Within ML-r²SCAN, La3AgO2Sn3 (P-62m) is found to have an interband ε2 (2 eV) of 15.7.
Ba12Zn5Ga12Bi9Pt16 (P-3m1) was studied in ML-r²SCAN, where its interband ε2 (2 eV) equals 15.4.